These calculated values have been blurred a little, so none is exact

According to approximate HSE06, the W_Hf–V_O center in monoclinic HfO₂ (space group P2₁/c) (remark: some electrons of W_Hf–v_O(-3) may be the host's own) has a (2-/3-) thermodynamic transition level below the conduction band edge of 0.45 eV.